Estimated by a model fitted to DFT

4H-SiC [P6_3mc, No. 186], C-vacancy-assisted migration of C-site Y, q=+3
functional: surrogate r²SCAN
migration barrier: 5.03 eV